Surrogate-model predictions

Q: What does ML-predicted r2SCAN give for interstitial Zn diffusion in diamond-cubic Si (q = +1)?
A: The migration barrier is 0.38 eV.

Task: estimate the surrogate HSE06 result for P on Si's site next to interstitial Li in alpha-quartz SiO2 [P3221].
Answer: binding energy (positive if they attract) (P_Si(-1) + Li_i(+1) → P_Si–Li_i(0)) 2.1 eV

Task: estimate the ML-predicted HSE06 result for a complex of substitutional F on the As site and substitutional Na on the B site (FAs–NaB) in cubic BAs.
Answer: binding energy (positive if they attract) (between neutral defects) 3.96 eV

Q: What does estimated HSE06 give for a complex of substitutional C on the Si site and Na in an interstitial position (C_Si–Na_i) in zincblende SiGe (alloy with ordered site occupancy)?
A: The binding energy (positive if they attract) (C_Si(0) + Na_i(+1) → C_Si–Na_i(+1)) is -0.07 eV.

Q: What does ML-HSE06 give for diffusion of the Si_Zr-v_Zr complex in tetragonal ZrO2 (q = -4)?
A: The migration barrier is 3.23 eV.

Task: estimate the estimated HSE06 result for a complex of substitutional Cd on the Al site and substitutional Y on the Al site (CdAl–YAl) in α-Al2O3 [R-3c].
Answer: binding energy (positive if they attract) (Cd_Al(0) + Y_Al(0) → Cd_Al–Y_Al(0)) 0.28 eV

Q: What does ML-predicted HSE06 give for interstitial Br diffusion in bixbyite Sc2O3 (q = +1)?
A: The migration barrier is 1.62 eV.

Q: What does ML-predicted HSE06 give for interstitial In diffusion in garnet Al5Y3O12 (q = +3)?
A: The migration barrier is 1.05 eV.

Q: What does ML-estimated HSE06 give for a complex of substitutional Mg on the Ge site and an O-on-Ge antisite defect (MgGe–OGe) in alpha-quartz GeO2 [P3121] (remark: shallow levels aren't counted)?
A: The transition level above valence band (+2/+1) is 0.78 eV.

Q: What does surrogate HSE06 give for Lu on Hf's site next to Lu on Hf's site in HfO2 [Pca21] (remark: shallow levels aren't counted)?
A: The transition level above valence band (+1/0) is 0.47 eV.

Task: estimate the ML-estimated HSE06 result for a complex of substitutional Be on the In site and substitutional Si on the In site (BeIn–SiIn) in cubic In2O3.
Answer: binding energy (positive if they attract) (between neutral defects) 2.1 eV

Task: estimate the estimated HSE06 result for a complex of substitutional Cl on the O site and C in an interstitial position (Cl_O–C_i) in bixbyite Y2O3 (remark: shallow levels aren't counted).
Answer: transition level above valence band (+1/0) 3.33 eV

Task: estimate the ML-HSE06 result for a complex of substitutional Si on the Al site and substitutional Sn on the Al site (SiAl–SnAl) in wurtzite AlN [P63mc] (remark: shallow levels aren't counted).
Answer: transition level above valence band (+2/0) 3.87 eV

Q: What does estimated HSE06 give for Ta migration by the vacancy mechanism in GaAs [F-43m] (zinc-blende, on Ga's site, paired with a vacancy of Ga, charge -1)?
A: The migration barrier is 2.16 eV.

Task: estimate the ML-estimated HSE06 result for Li on Ga's site next to Na on Ga's site in wurtzite GaN [P63mc].
Answer: binding energy (positive if they attract) (Fermi level at the conduction band's bottom) -1.87 eV

Task: estimate the surrogate HSE06 result for a complex of a substitutional Pd impurity and a substitutional Te impurity (PdGe–TeGe) in diamond-cubic Ge [Fd-3m].
Answer: binding energy (positive if they attract) (Pd_Ge(0) + Te_Ge(+2) → Pd_Ge–Te_Ge(+2)) 0.64 eV

Task: estimate the ML-HSE06 result for Fe on Zr's site next to Mg on Hf's site in HfZrO4 [Pc] (an ordered alloy).
Answer: binding energy (positive if they attract) (Fe_Zr(0) + Mg_Hf(-2) → Fe_Zr–Mg_Hf(-2)) 0.3 eV

Q: What does ML-HSE06 give for Ca on La's site next to a vacancy of La in hexagonal La2O3 [P-3m1]?
A: The binding energy (positive if they attract) (between neutral defects) is -0.26 eV.

Task: estimate the surrogate HSE06 result for a complex of substitutional Mg on the Zn site and substitutional Si on the Zn site (MgZn–SiZn) in zincblende ZnS.
Answer: binding energy (positive if they attract) (Fermi level at the valence band's top) 0.11 eV

Task: estimate the surrogate HSE06 result for a complex of substitutional Hf on the Zn site and substitutional P on the Zn site (HfZn–PZn) in wurtzite ZnO (remark: shallow levels aren't counted).
Answer: transition level above valence band (+5/+3) 1.03 eV

Q: What does estimated HSE06 give for a complex of substitutional Si on the W site and H in an interstitial position (Si_W–H_i) in tungstenite (WS2) [P63/mmc]?
A: The binding energy (positive if they attract) (Si_W(-2) + H_i(+1) → Si_W–H_i(-1)) is 2.08 eV.

Task: estimate the ML-estimated HSE06 result for a complex of a native C interstitial and K in an interstitial position (C_i–K_i) in diamond (C) (remark: shallow levels aren't counted).
Answer: transition level below conduction band (0/-1) 1.72 eV

Task: estimate the ML-estimated r2SCAN result for interstitial Ge diffusion in rhombohedral TaLiO3 (q = +4).
Answer: migration barrier 2.67 eV

Q: What does ML-predicted HSE06 give for I on O's site next to interstitial H in wurtzite BeO [P63mc] (remark: shallow levels aren't counted)?
A: The transition level above valence band (0/-2) is 8.84 eV.

Task: estimate the ML-predicted HSE06 result for a complex of substitutional F on the O site and Cl in an interstitial position (F_O–Cl_i) in fluorite CeO2.
Answer: binding energy (positive if they attract) (F_O(+1) + Cl_i(+3) → F_O–Cl_i(+4)) -0.11 eV

Q: What does estimated HSE06 give for As on B's site next to Cl on N's site in BN [F-43m]?
A: The binding energy (positive if they attract) (between neutral defects) is 3.22 eV.

Q: What does estimated r2SCAN give for diffusion of the Mo_Si-v_Si complex in fluorite-type CoSi2?
A: The migration barrier is 2.13 eV.

Q: What does ML-HSE06 give for a complex of substitutional Ga on the In site and a P-on-In antisite defect (GaIn–PIn) in zincblende InP [F-43m]?
A: The binding energy (positive if they attract) (Fermi level at the conduction band's bottom) is 0.09 eV.

Task: estimate the estimated HSE06 result for a complex of substitutional Lu on the Sr site and Be in an interstitial position (Lu_Sr–Be_i) in antiferrodistortive TiSrO3.
Answer: binding energy (positive if they attract) (between neutral defects) 0 eV

Task: estimate the ML-predicted HSE06 result for a complex of substitutional Au on the Si site and substitutional Cd on the C site (AuSi–CdC) in 3C-SiC [F-43m].
Answer: binding energy (positive if they attract) (between neutral defects) 2.55 eV

Task: estimate the ML-HSE06 result for a complex of Cr in an interstitial position and Li in an interstitial position (Cr_i–Li_i) in 2H-MoS2 [P63/mmc] (remark: shallow levels aren't counted).
Answer: transition level below conduction band (+2/+1) 0.6 eV

Q: What does ML-estimated HSE06 give for a complex of substitutional Se on the N site and Li in an interstitial position (Se_N–Li_i) in sinoite (Si2N2O) (remark: shallow levels aren't counted)?
A: The transition level above valence band (+2/0) is 3.63 eV.